## LuO(OH) (P21/m)
ML-r²SCAN results
remark: without LO-TO splitting
highest Γ-point phonon frequency: 3775 cm^-1

## FrCdP (P4/nmm)
ML-r2SCAN+rVV10 results
valence-band hole effective mass: 0.61 mₑ

## Ca<sub>2</sub>Hf<sub>7</sub>O<sub>16</sub> (R-3), point defect Al<sub>Hf</sub>
ML-HSE06 results
remark: further charges may be stable
(0/+) CTL above the VBM: 0.74 eV

## RuAl (110)/TaSi<sub>2</sub> (0001)
ML-r2SCAN+rVV10 results
remark: this method failed a lab check
ideal work of separation (W<sub>sep</sub>): 4.71 J/m2

## NaNbO<sub>3</sub>/Ba<sub>x</sub>Sr<sub>1−x</sub>TiO<sub>3</sub> (x = 0.5) interface grown on PbTiO<sub>3</sub>(001)
an ML model of a dielectric-dependent hybrid with spin–orbit coupling results
remark: this method failed a lab check
conduction band offset ΔE<sub>c</sub> (positive if lower in NaNbO<sub>3</sub>): 0.22 eV

## In<sub>x</sub>Ga<sub>1−x</sub>P (x = 0.5)/In<sub>x</sub>Al<sub>1−x</sub>As (x = 0.5625) interface grown on InP(001)
ML-HSE06 with spin–orbit coupling results
remark: this method failed a lab check
conduction band offset ΔE<sub>c</sub> (positive if lower in In<sub>0.5</sub>Ga<sub>0.5</sub>P): -0.05 eV

## Zr2AgP (P21/m)
ML-r²SCAN results
plasma energy: 3.20 eV

## amorphous Co79P13Nb8
ML-r²SCAN results
remark: a learned potential made the glass
mass per unit volume: 8.43 g/cc

## CaGd2Te4 (I-42d)
ML-r²SCAN results
estimated E<sub>g</sub>: 1.40 eV

## SnBiTePd<sub>10</sub> (Cm), interchange of one Sn atom and one Pd atom, charge: 0
ML-r²SCAN results
close anti-site pair energy: 1.02 eV

## non-crystalline HfO<sub>2</sub>-Ta<sub>2</sub>O<sub>5</sub>-Al<sub>2</sub>O<sub>3</sub>-SrO (molar ratio 66.2:26.6:3.2:3.9)
ML-r2SCAN+rVV10 results
remark: a learned potential made the glass
mass per unit volume: 8.37 g/cc

## monolayer WSSe (Se side down) on V(110)
ML-r2SCAN+rVV10 results
unrelaxed work of separation W<sub>sep</sub>: 1.49 J/m2

## amorphous Zr52Hf30Al18 oxide
ML-r2SCAN with HSE06's shift results
remark: a learned potential made the glass; this method failed a lab check
estimated Tauc gap energy E<sub>T</sub>: 5.25 eV

## Sn<sub>2</sub>Si (Pmma)
ML-r²SCAN results
modulus of elasticity in shear: 34.6 GPa

## amorphous Ge79In21 oxide
ML-r2SCAN+rVV10 results
remark: a learned potential made the glass
mass per unit volume: 4.50 g/cc

## Ti<sub>3</sub>NbRh<sub>4</sub> (Pmma)
ML-r²SCAN results
ΔH<sub>f</sub>: -0.69 eV per atom

## RuAl (110)/ML PtSe<sub>2</sub> contact
ML-r2SCAN+rVV10 results
unrelaxed work of separation W<sub>sep</sub>: 1.81 J/m2

## (110)-oriented PdAgAu surface (I4mm)
ML-LDA results
WF: 5.28 eV

## Nd<sub>2</sub>Ta<sub>2</sub>O<sub>7</sub>Cl<sub>2</sub> (C2/m)
ML-r²SCAN results
remark: without LO-TO splitting
highest Γ-point phonon frequency: 856 cm^-1

## InAs/In<sub>x</sub>Al<sub>1−x</sub>Sb (x = 0.5) interface grown on InP(110)
ML-HSE06 with spin–orbit coupling results
remark: this method failed a lab check
valence band offset ΔE<sub>v</sub> (positive if lower in In<sub>0.5</sub>Al<sub>0.5</sub>Sb): -0.67 eV

## Mn<sub>4</sub>ZnSn<sub>9</sub>O<sub>15</sub>F<sub>13</sub> (P-1)
ML-r2SCAN+U results
ΔH<sub>f</sub>: -2.27 eV per atom

## Ca<sub>2</sub>Dy<sub>2</sub>MgZr<sub>3</sub>S<sub>12</sub> (P1)
ML-r²SCAN results
mean κ<sub>lat</sub> at 300 K with no phonon–isotope scattering (r2SCAN phonon BTE): 1.51 W/(m·K)

## Sc<sub>2</sub>IrAu (Fm-3m)
ML-r²SCAN results
ΔH<sub>f</sub>: -0.94 eV per atom

## ZrRhAuGa<sub>2</sub> (I-4m2)
ML-HSE06 results
estimated E<sub>g</sub>: 0.00 eV

## Mg(0001) on MgTiO3(0001) (ilmenite structure)
ML-r2SCAN+rVV10 results
remark: this method failed a lab check
ideal work of separation (W<sub>sep</sub>): 1.10 J/m2

## ZnS0.4375Se0.375Te0.1875/ZnS0.6875Se0.0625Te0.25 on Ge(110)
ML-HSE06 with spin–orbit coupling results
remark: this method failed a lab check
valence band offset ΔE<sub>v</sub> (positive if lower in ZnS<sub>0.6875</sub>Se<sub>0.0625</sub>Te<sub>0.25</sub>): -0.06 eV

## amorphous Sc0.7Zr0.3O1N0.43 on GaN
ML-r2SCAN with hybrid band edges results
remark: a learned potential made the glass; this method failed a lab check
conduction band offset ΔE<sub>c</sub> (positive if lower in GaN): 0.96 eV

## MgIrF6 (Fm-3m)
ML-r²SCAN results
average electron effective mass: 11.4 mₑ

## Ca<sub>x</sub>Pb<sub>1−x</sub>HfO<sub>3</sub> (x = 0.5)/AgTa<sub>x</sub>Sb<sub>1−x</sub>O<sub>3</sub> (x = 0.5) interface grown on LaAl<sub>0.75</sub>Sc<sub>0.25</sub>O<sub>3</sub>(001)
an ML model of a dielectric-dependent hybrid with spin–orbit coupling results
remark: this method failed a lab check
valence band offset ΔE<sub>v</sub> (positive if lower in AgTa<sub>0.5</sub>Sb<sub>0.5</sub>O<sub>3</sub>): 0.86 eV

## Sr<sub>2</sub>Au<sub>2</sub>Ga (C2/m)
ML-r²SCAN results
estimated E<sub>g</sub>: 0.00 eV

## MgZrTi<sub>2</sub>O<sub>7</sub> (C2)
ML-r²SCAN results
compression modulus: 135 GPa

## TiAl<sub>4</sub>As<sub>2</sub> (P4<sub>2</sub>/mnm)
ML-r²SCAN results
plasma energy: 3.21 eV